Machine-learning estimates for real and hypothetical materials (not first-principles results).

compound & space group & system & method & remark & result \\
\hline
amorphous Ni86Hf14 oxide & - & - & ML-r2SCAN & a learned potential made the glass & static dielectric constant ε$_{0}$ 13.8 \\
C$_{15}$H$_{15}$BrN$_{2}$O$_{3}$ & #2 & - & ML-DD-RSH-CAM with spin-orbit coupling & - & estimated bandgap energy 4.98 eV \\
Th2Se3 & P-4m2 & - & ML-r2SCAN & - & estimated bandgap energy 0.00 eV \\
glassy Ta–Te–Se (24 at.% Ta, 23 at.% Te and 53 at.% Se) & - & - & ML-r2SCAN & a learned potential made the glass & static dielectric constant ε$_{0}$ 18.7 \\
P-31c Ti6O(0001) on R-3m Bi4Se3(0001) & - & - & ML-r2SCAN+rVV10 & this method failed a lab check & ideal work of separation 2.73 J m⁻² \\
Bi$_{3}$FeTi$_{5}$Zr$_{3}$Th$_{3}$ & #189 & - & ML-r2SCAN & - & shear modulus of elasticity 46.3 GPa \\
SiAl$_{2}$S$_{6}$ & #43 & - & ML-r2SCAN & - & estimated bandgap energy 2.83 eV \\
Sr$_{8}$Ge$_{2}$Te$_{3}$O$_{8}$ & #2 & neutral Te vacancy defect ($\mathrm{Vac_{Te}}$), Te-rich conditions & ML-HSE06 & - & defect formation energy 3.03 eV \\
LaS/O-terminated diamond (001) & - & - & ML-r2SCAN & - & interface energy E$_{int}$ -4.23 J m⁻² \\
Pt(111) on TiSi(210) (FeB structure) & - & - & ML-r2SCAN+rVV10 & this method failed a lab check & ideal work of separation 4.55 J m⁻² \\
Ni$_{2}$RhLa$_{4}$ & #8 & - & ML-r2SCAN & - & estimated bandgap energy 0.00 eV \\
tetragonal GeO$_{2}$ (100) on rutile PdO$_{2}$ (100) & - & - & ML-r2SCAN+rVV10 with HSE06 band edges & - & VBM of the film relative to the substrate -0.54 eV \\
PdGa/AlAs (001) & - & - & ML-r2SCAN with HSE06 band edges & this method failed a lab check & Schottky barrier to the conduction band 0.99 eV \\
Sc2Mg16Sn & R3m & - & ML-r2SCAN & - & Drude plasma frequency 3.26 eV \\
Na2La2Pa2Al9O3 & P-3m1 & - & ML-r2SCAN+rVV10 & - & enthalpy of formation -1.17 eV per atom \\
Zr$_{3}$O$_{2}$ & #194 & - & ML-r2SCAN & - & estimated bandgap energy 0.00 eV \\
monolayer PbI2 on ZrSiTe & - & - & ML-r2SCAN+rVV10 with HSE06 band edges & this method failed a lab check & Schottky barrier to the conduction band 0.71 eV \\
Cs3Zn2CuRh3F18 & P1 & - & ML-HSE06 & - & estimated bandgap energy 3.13 eV \\
SrYNpO6 & P-31c & (0001) surface & ML-r2SCAN & - & ionisation energy 5.50 eV \\
InAs/AlGaSb (18.75% Al) interface, strained to In$_{0.125}$Al$_{0.875}$Sb (001) & - & - & ML-HSE06 with spin–orbit coupling & this method failed a lab check & CBM of the second layer relative to the first layer 0.94 eV \\
Ge$_{8}$H$_{8}$Br$_{2}$N$_{4}$O$_{2}$Re & #15 & - & ML-r2SCAN+rVV10 & - & estimated bandgap energy 1.35 eV \\
Cd$_{2}$Rb$_{3}$K$_{4}$Cs$_{2}$Cl$_{13}$ & #2 & - & ML-r2SCAN+rVV10 & - & effective mass (holes) 12.0 m₀ \\
Cu$_{3}$As$_{2}$P$_{4}$O$_{18}$ & #6 & - & ML-r2SCAN & - & enthalpy of formation -1.67 eV per atom \\
La2Au4InSi3 & P-4m2 & - & ML-r2SCAN & - & Drude plasma frequency 4.51 eV \\